{"formula": "Pbcn Rh2S3(100) on R-3m RbNdS2(10-14)", "xc": "ML-r2SCAN+rVV10 with HSE06 band edges", "remark": "4f levels left out", "valence-band edge of Rh2S3 above that of RbNdS2 [eV]": 1.1}
{"formula": "Zr3Co on amorphous ZrO2", "xc": "ML-r²SCAN", "remark": "a learned potential made the glass", "unrelaxed W_sep [J m-2]": 3.9}
{"formula": "anti-CdI2-structured Ta2C(01−12) with an Ir(111) overlayer", "xc": "ML-r2SCAN+rVV10", "remark": "this method failed a lab check", "ideal work of separation [J m-2]": 4.7}
{"formula": "Li2MnN2", "sg": "P-3m1, #164", "case": "Mn antisite on the N site", "xc": "ML-DD-RSH-CAM", "remark": "further charges may be stable", "(0/+) donor level above the valence band [eV]": 1.2}